A fitted model's guesses for possibly hypothetical materials (not calculations).

a LaAlxY1−xO3 (x = 0.25)/SrxPb1−xZrO3 (x = 0.5) heterostructure on LaScO3(001) was studied in an ML model of a dielectric-dependent hybrid + spin-orbit coupling (remark: this method failed a lab check), where its valence band offset of LaAl0.25Y0.75O3 with respect to Sr0.5Pb0.5ZrO3 equals -0.80 eV.
Within ML-r2SCAN+rVV10, amorphous 74.3SiO2·19.8La2O3·6ZnO (remark: a learned potential made the glass) is found to have a formation energy per atom of -3.22 eV/atom.
Rh-site Mg (Mg_Rh) in rhodium orthovanadate in P-1 was studied in ML-r2SCAN with HSE06 band edges (remark: further charges may be stable), where its (0/−1) thermodynamic transition level above the valence band edge equals 0.42 eV.
Within ML-r2SCAN+rVV10, amorphous Nb44Te38Se18 (remark: a learned potential made the glass) is found to have a Young's modulus of 46.9 GPa.